All values below are estimates from a machine-learned model of what the named method would give, not calculations or measurements. Some random noise has been added.

We report the ML-estimated HSE06 E_bind (positive if bound) for neutral pair from neutral constituents for a Zr–Li defect pair (Zr_Ga–Li_i) in CuAu-I ordered InGaAs2 (P-4m2, ordered arrangement of the alloy atoms) as about 0.4 eV.
Density functional theory with ML-estimated HSE06 puts the binding energy (positive if they attract) (between neutral defects) for a tellurium atom occupying a phosphorus lattice site paired with an interstitial gold atom in zincblende InP at about 0.59 eV.
ML-estimated HSE06 predicts the binding energy Eb (> 0 is attractive) for neutral defects for Al on Ga's site next to Cr on Ga's site in zinc-blende GaP (F-43m) to be 0.3 eV.
Checked the ML-estimated HSE06 binding energy Eb (neutral defects, positive = bound) for B in an interstitial position next to Co in an interstitial position in sinoite (disilicon dinitride oxide) and got 3.3 eV.
We consider the Be_Si–F_C complex in 3C-SiC, for which the ML-estimated HSE06 binding energy (positive if they attract) (between neutral defects) is 4.28 eV.
The ML-estimated HSE06 number for the pairing energy (neutral defects, energy cost of separating the pair) of the Si-Hf pair (Si<sub>O</sub>–Hf<sub>Cu</sub>) in cubic copper oxide Cu<sub>2</sub>O (No. 224) is about 1.1 eV.
The ML-estimated HSE06 functional places the pair binding energy for neutral pair from neutral constituents (isolated defects minus complex) for the phosphorus–gold complex (PO–AuTi) in anatase (TiO₂) at about 2.3 eV.
Going by ML-estimated HSE06, the binding energy (positive if they attract) (between neutral defects) for Ge on Si's site next to interstitial vanadium in 4H-SiC (P63mc) should be 1.1 eV.
In the case of a carbon–copper defect pair (C_{i}–Cu_{i}) in zircon-type ZrSiO4, the binding energy (positive if they attract) (between neutral defects) from ML-estimated HSE06 is 4.0 eV.
Q: What is the ML-estimated HSE06 binding energy (positive if they attract) (between neutral defects) for the nitrogen–manganese complex (N_C–Mn_i) in zinc-blende SiC? A: 1.57 eV.
The binding energy (positive if they attract) (between neutral defects) obtained with ML-estimated HSE06 for substitutional Hf on the Sn site paired with a vanadium interstitial in cassiterite (SnO<sub>2</sub>) is 0.9 eV.
Property: E_b (neutral defects, energy cost of separating the pair); system: Ru on the Cd site complexed with a missing Te atom (Ru_Cd–v_Te) in CdTe; ML-estimated HSE06 value: 0.68 eV.
In the ML-estimated HSE06 description of a complex of a H-for-O substitution and interstitial B in rutile GeO₂ (P4₂/mnm), the association energy for neutral defects (energy released on pairing) is 0.96 eV.
